compound  functional  remark  electron barrier height [eV]
cubic LiF (100) with a cubic SmRh (110) overlayer  ML-r²SCAN+rVV10 with HSE06 band edges  this method failed a lab check; 4f levels left out  4.58
trigonal CaZn2P2 (0001) with a cubic Au (111) overlayer  ML-r²SCAN+rVV10 with HSE06 band edges  this method failed a lab check  1.08
hexagonal MgMoN2 (10-14) with a hexagonal Hf (0001) overlayer, coincidence cell 2  ML-r²SCAN+rVV10 with HSE06 band edges  this method failed a lab check  0.98
rhombohedral RbDyO2 (10-14) with a tetragonal Nb4O5 (100) overlayer  ML-r²SCAN+rVV10 with HSE06 band edges  this method failed a lab check; 4f levels left out  1.34
tetragonal ZrO2 (101) with a hexagonal Cr2AlC (0001) overlayer  ML-r²SCAN+rVV10 with HSE06 band edges  this method failed a lab check  1.47
Fm-3m Pt(110) on P4/nmm LaSF(001)  ML-r²SCAN+rVV10 with HSE06 band edges  this method failed a lab check  0.12
cubic BaO (100) with a cubic ScPd3 (111) overlayer, coincidence cell 2  ML-r²SCAN+rVV10 with HSE06 band edges  this method failed a lab check  0.42
C2/m Nb2Se(100) on Ia-3 Mg3P2(110)  ML-r²SCAN+rVV10 with HSE06 band edges  this method failed a lab check  0.48
trigonal BaMg2Bi2 (10-11) with an orthorhombic LaRh (010) overlayer  ML-r²SCAN+rVV10 with HSE06 band edges  this method failed a lab check  0.27
trigonal CaMg2N2 (0001) with a cubic Co (111) overlayer  ML-r²SCAN+rVV10 with HSE06 band edges  this method failed a lab check  2.47
rhombohedral Al4C3 (0001) with a cubic ScPt (110) overlayer  ML-r²SCAN+rVV10 with HSE06 band edges  this method failed a lab check  0.70
orthorhombic Ta3N5 (110) with a trigonal Sc2C (0001) overlayer  ML-r²SCAN+rVV10 with HSE06 band edges  this method failed a lab check  0.13
Cmcm Pd3Te2(010) on P-4m2 InGaAs2(100) [zincblende (110)]  ML-r²SCAN+rVV10 with HSE06 band edges  this method failed a lab check  0.17
cubic InP (111)B with a cubic Au (111) overlayer, coincidence cell 2  ML-r²SCAN+rVV10 with HSE06 band edges  this method failed a lab check  0.58
Fd-3m Ti2C(110) on I4/mmm Ca2ZnN2(001)  ML-r²SCAN+rVV10 with HSE06 band edges  this method failed a lab check  0.48
Pnma TiSi(210) on Fm-3m CaS(100)  ML-r²SCAN+rVV10 with HSE06 band edges  this method failed a lab check  1.10
monoclinic Gd3BiO3 (20-1) with a tetragonal In (110) overlayer  ML-r²SCAN+rVV10 with HSE06 band edges  this method failed a lab check; 4f levels left out  0.83
cubic SrZrO3 (100) with a tetragonal Mo5Si3 (101) overlayer  ML-r²SCAN+rVV10 with HSE06 band edges  this method failed a lab check  1.61
P63/mmc Dy(10-11) on Pnma CaTiO3(001)  ML-r²SCAN+rVV10 with HSE06 band edges  this method failed a lab check; 4f levels left out  0.13
monoclinic SrGa4O7 (110) with a hexagonal Ti (0001) overlayer  ML-r²SCAN+rVV10 with HSE06 band edges  this method failed a lab check  0.09
tetragonal Bi2O2Se (112) with a cubic Pt (100) overlayer, coincidence cell 2  ML-r²SCAN+rVV10 with HSE06 band edges  this method failed a lab check  -0.22
Pnma Ni2Ge(001) on Pnma YFeO3(110)  ML-r²SCAN+rVV10 with HSE06 band edges  this method failed a lab check  1.13
monoclinic Y2S3 (10-1) with an orthorhombic CaTi2O4 (001) overlayer  ML-r²SCAN+rVV10 with HSE06 band edges  this method failed a lab check  0.08
tetragonal FeGa3 (001) with a monoclinic MoO2 (10-1) overlayer  ML-r²SCAN+rVV10 with HSE06 band edges  this method failed a lab check  0.46